Neural-network predictions for materials that may not exist:

rhombohedral RbNi2AlO6 (No. 148) by ML-r2SCAN+U → volume dependence of the magnetic moment, ∂ln m/∂ln V 0.26
MoCuF6 (P-1) by ML-r2SCAN+U → volume dependence of the magnetic moment, ∂ln m/∂ln V -0.01
cubic AgCr2Se4 (No. 227) by ML-r2SCAN → volume dependence of the magnetic moment, ∂ln m/∂ln V 0.64
triclinic Co2SiF8 (No. 2) by ML-r2SCAN+U → volume dependence of the magnetic moment, ∂ln m/∂ln V 0.01
hexagonal TiMn3N2 (No. 194) by ML-r2SCAN → volume dependence of the magnetic moment, ∂ln m/∂ln V 1.24
Co4V (I4/m) by ML-r2SCAN → volume dependence of the magnetic moment, ∂ln m/∂ln V 1.30
tetragonal La2NiRh4Ga3 (No. 115) by ML-r2SCAN → volume dependence of the magnetic moment, ∂ln m/∂ln V 2.39
Pb3Cr2MoO9 (P63/mmc) by ML-r2SCAN+U → volume dependence of the magnetic moment, ∂ln m/∂ln V 0.26
cubic Cr2TiNb (No. 216) by ML-r2SCAN → volume dependence of the magnetic moment, ∂ln m/∂ln V 4.29
cubic La4Mn6O19 (No. 197) by ML-r2SCAN+U → volume dependence of the magnetic moment, ∂ln m/∂ln V 0.52
Nb3FeRh4 (R-3m) by ML-r2SCAN → volume dependence of the magnetic moment, ∂ln m/∂ln V 0.99
EuMo2P2 (I4/mmm) by ML-r2SCAN → volume dependence of the magnetic moment, ∂ln m/∂ln V 0.12